Estimates, from a fitted model

compound | ML-estimated hardness [GPa]
Cd0.6Fe0.4: 2.70
Sc0.8Yb0.2BO3: 9.3
BaCs2O2: 1.52
PSeCl: 0.77
TeNi3: 3.37
NdNi3B (Pm-3m): 6.0
Mo2Ge: 8.5
Zr2HfIn: 4.33
PbSiN: 4.37
CeCd3: 1.54
HPb: 0.65
La0.92Ho2.08NbO7: 8.2
AgSe: 0.499
Dy2Ge4O11: 9.4
Bi2.92Pb0.02Te1.01Se1.73S0.192O0.128: 0.97
Eu3SiSb8Cd7: 2.22
Zn2Cd: 0.53
Ta0.99Re0.01 (Im-3m, #229): 1.17
BaEr2GeS6: 4.14
CeLuSi: 4.00
BaCo3B2: 11.4
ZrCu5Rh2: 5.0
Tl3AgSbPS5: 0.85
Cd3As1.65P0.35: 1.69